Approximate values from a learned model for real and hypothetical materials (not simulated directly).

* two-layer Nb2PdSe6: ML-r2SCAN+rVV10 (remark: this method failed a lab check) work of separation W_sep 0.35 J m⁻²
* two-layer SiSe2: ML-r2SCAN+rVV10 (remark: this method failed a lab check) work of separation W_sep 0.25 J m⁻²
* two-layer InTaS4: ML-r2SCAN+rVV10 (remark: this method failed a lab check) work of separation W_sep 0.28 J m⁻²
* two-layer MgTl2Se4: ML-r2SCAN+rVV10 (remark: this method failed a lab check) work of separation W_sep 0.28 J m⁻²
* two-layer AlPS4: ML-r2SCAN+rVV10 (remark: this method failed a lab check) work of separation W_sep 0.20 J m⁻²
* bilayer VSe2Cl2: ML-r2SCAN+rVV10 (remark: this method failed a lab check) work of separation W_sep 0.23 J m⁻²
* two-layer MnSe2: ML-r2SCAN+rVV10 (remark: this method failed a lab check) work of separation W_sep 0.32 J m⁻²
* two-layer HgAsSe3: ML-r2SCAN+rVV10 (remark: this method failed a lab check) work of separation W_sep 0.29 J m⁻²
* two-layer Ca2Ni(OH)6: ML-r2SCAN+rVV10 (remark: this method failed a lab check) work of separation W_sep 0.61 J m⁻²
* two-layer AlO(OH)2: ML-r2SCAN+rVV10 (remark: this method failed a lab check) work of separation W_sep 0.85 J m⁻²
* two-layer NaW2O2Br6: ML-r2SCAN+rVV10 (remark: this method failed a lab check) work of separation W_sep 0.24 J m⁻²
* two-layer PtMnBrO6: ML-r2SCAN+rVV10 (remark: this method failed a lab check) work of separation W_sep 0.43 J m⁻²
* bilayer VS2I2: ML-r2SCAN+rVV10 (remark: this method failed a lab check) work of separation W_sep 0.22 J m⁻²
* two-layer PbSb2S4: ML-r2SCAN+rVV10 (remark: this method failed a lab check) work of separation W_sep 0.29 J m⁻²
* bilayer YTe2Se: ML-r2SCAN+rVV10 (remark: this method failed a lab check) work of separation W_sep 0.39 J m⁻²
* two-layer ZrCl2: ML-r2SCAN+rVV10 (remark: this method failed a lab check) work of separation W_sep 0.25 J m⁻²
* two-layer SrBr2O4: ML-r2SCAN+rVV10 (remark: this method failed a lab check) work of separation W_sep 0.37 J m⁻²
* two-layer HfTiS4: ML-r2SCAN+rVV10 (remark: this method failed a lab check) work of separation W_sep 0.29 J m⁻²
* two-layer InS: ML-r2SCAN+rVV10 (remark: this method failed a lab check) work of separation W_sep 0.24 J m⁻²
* two-layer NaClO2: ML-r2SCAN+rVV10 (remark: this method failed a lab check) work of separation W_sep 0.29 J m⁻²
* two-layer CrLi2Se4: ML-r2SCAN+rVV10 (remark: this method failed a lab check) work of separation W_sep 0.31 J m⁻²
* bilayer MnO: ML-r2SCAN+rVV10 (remark: this method failed a lab check) work of separation W_sep 0.43 J m⁻²
* two-layer ScI2: ML-r2SCAN+rVV10 (remark: this method failed a lab check) work of separation W_sep 0.21 J m⁻²
* bilayer Cd(OH)2: ML-r2SCAN+rVV10 (remark: this method failed a lab check) work of separation W_sep 0.55 J m⁻²